Estimates, from a fitted model

For each compound: ML-estimated band gap E_g [eV]; ML-estimated linear thermal expansion coefficient [10⁻⁶/K]; ML-estimated polycrystalline bulk modulus [gigapascals]; ML-estimated formation enthalpy [eV/atom]
EuAg2GeSe4, 1.76 13.2 40.2 -0.79
NaBa3O4, 3.77 17.6 70 -2.58
Sr2Br2O7, 5.12 34.5 42.5 -1.25
Ge0.54Si0.46, 1.02 4.1 85 -0.04
Na0.4Ag0.6F, 3.85 28.7 56 -1.84
Sr7Zn3Se3Cl6O4, 3.37 17.2 53 -2.50
Fe0.92Ta0.08Se2, 0.78 11.9 96 -0.40
Rb2Gd4Cu4O9, 2.89 9.3 86 -2.43